Estimates, from a fitted model

# ML-estimated optical dielectric constant; ML-estimated thermal conductivity [W/(m K)]; ML-estimated band gap [electronvolts]; ML-estimated formation enthalpy [eV/atom]
HgFe2S4 (space group Fd-3m) | 9, 2.6, 0.73, -0.48
LaZn3N3 (lanthanum zinc nitride) | 7.8, 4.0, 1.49, -0.60
RbTe3 (rubidium telluride) | 12, 0.80, 0.82, -0.48
Eu3Ga3Si2O13 | 3.5, 4.1, 3.45, -3.02
FeLa2S4 (iron lanthanum sulfide) | 7.6, 1.3, 1.17, -1.94
Rb3Ni2F7 (rubidium nickel fluoride) | 2.1, 2.6, 5.07, -2.65
CuBrCl2 | 4.9, 1.5, 1.64, -0.52
TbSe0.1182S1.8518 | 8.0, 1.5, 2.08, -2.01
PbGe0.5Ti0.5O3 | 5.4, 2.2, 3.55, -2.07
SrAg2SnS4 (strontium silver tin sulfide) | 6.1, 0.63, 1.59, -0.86
Ga0.35In0.65P | 9, 15, 1.77, -0.41
Sr3Ga2Ge4O14 | 3.1, 2.3, 4.64, -2.47
K0.99Rb0.01Br | 2.3, 3.2, 7.22, -2.04
Zn6SeS5 | 5.3, 7.0, 3.29, -1.03
Zn3PF11 | 2.0, 1.9, 7.82, -2.74
Fe0.782Co0.138O (iron cobalt oxide) | 6.1, 4.1, 1.54, -1.50
Ba6AlN5 | 6.1, 1.2, 1.12, -0.83
Cu2CrSbO6 | 5.3, 5.5, 1.81, -1.50
LiGa(CSb)4 | 7.8, 6.3, 1.56, 0.41
LiNbSiO5 | 3.7, 3.3, 4.42, -2.93
Sb(BO2)3 | 3.0, 5.2, 5.16, -2.30
TlI4Cl3 | 5.2, 0.54, 1.73, -0.40
ScPbF6 (scandium lead fluoride) (space group No. 148) | 2.3, 1.9, 4.38, -3.18
ICl5 | 4.1, 0.73, 2.71, -0.32
Pr2Mg3Cd9Se3S12 | 5.7, 1.2, 2.34, -1.19
K0.8Cs0.2Br | 2.4, 1.8, 6.86, -2.04
Ag2HfLu2PbS7 | 7.5, 0.68, 1.75, -1.38
As2Pd3O10 | 5.3, 11, 1.77, -0.91
PSb | 24, 9, 0.82, -0.04
RbSbO3 | 3.0, 3.9, 4.06, -1.84
Y2Zr2O7 (yttrium zirconium oxide) | 4.2, 2.2, 4.80, -3.84
CaSm2Y2O7 (calcium samarium yttrium oxide) | 4.0, 1.6, 5.34, -3.76